Q: What does ML-r²SCAN, against HSE06's band edges give for B on Si's site in SiTe2 [I-4]?
A: The defect's deepest level, from the nearer band edge is 0.53 eV.

Task: estimate the ML-r²SCAN, against HSE06's band edges result for Al on Ge's site in Cu2CdGeSe2S2 [C2].
Answer: defect's deepest level, from the nearer band edge 0.138 eV

Q: What does ML-r²SCAN+rVV10, against HSE06's band edges give for interstitial nickel in orthorhombic Bi2S3 [Pnma]?
A: The defect's deepest level, from the nearer band edge is 0.79 eV.

Q: What does ML-r²SCAN+rVV10, against HSE06's band edges give for interstitial silver in monoclinic Ba7Bi4O [C2/m]?
A: The defect's deepest level, from the nearer band edge is 0.273 eV.

Q: What does ML-r²SCAN, against HSE06's band edges give for Fe on Cu's site in Cu3In2GaSe6 [C2]?
A: The defect's deepest level, from the nearer band edge is 0.253 eV.

Q: What does ML-r²SCAN, against HSE06's band edges give for interstitial fluorine in monoclinic AlSbO4 [P2/c]?
A: The defect's deepest level, from the nearer band edge is 1.85 eV.

Q: What does ML-r²SCAN, against HSE06's band edges give for strontium on the yttrium site in rhombohedral YCuO2 [R-3m]?
A: The defect's deepest level, from the nearer band edge is 0.64 eV.

Q: What does ML-r²SCAN, against HSE06's band edges give for Ni on Zn's site in ZnO [F-43m]?
A: The defect's deepest level, from the nearer band edge is 0.71 eV.

Task: estimate the ML-r²SCAN, against HSE06's band edges result for interstitial Se in CaCuMgVSe4 [Cmc21].
Answer: defect's deepest level, from the nearer band edge 0.433 eV

Task: estimate the ML-r²SCAN+rVV10, against HSE06's band edges result for interstitial nitrogen in monoclinic Pr3Si2O7Cl3 [P2_1] (remark: 4f levels left out).
Answer: defect's deepest level, from the nearer band edge 2.55 eV

Task: estimate the ML-r²SCAN, against HSE06's band edges result for magnesium on the aluminum site in tetragonal Al2SiSe [I-42d].
Answer: defect's deepest level, from the nearer band edge 0.76 eV

Task: estimate the ML-r²SCAN, against HSE06's band edges result for interstitial hydrogen in rhombohedral ordered In1.5Al0.5O3 [R-3].
Answer: defect's deepest level, from the nearer band edge 0.286 eV

Task: estimate the ML-r²SCAN+rVV10, against HSE06's band edges result for interstitial hydrogen in orthorhombic Rb3CaPb2Br9 [Ima2].
Answer: defect's deepest level, from the nearer band edge 1.23 eV

Q: What does ML-r²SCAN+rVV10, against HSE06's band edges give for interstitial hydrogen in cubic ordered In0.875Ga0.125As [F-43m]?
A: The defect's deepest level, from the nearer band edge is 0.078 eV.

Q: What does ML-r²SCAN, against HSE06's band edges give for a vacant oxygen site in tetragonal Cu2Ge7O16 [P-4b2]?
A: The defect's deepest level, from the nearer band edge is 1.61 eV.

Q: What does ML-r²SCAN, against HSE06's band edges give for interstitial potassium in orthorhombic ScAsO4 [Cmmm]?
A: The defect's deepest level, from the nearer band edge is 0.441 eV.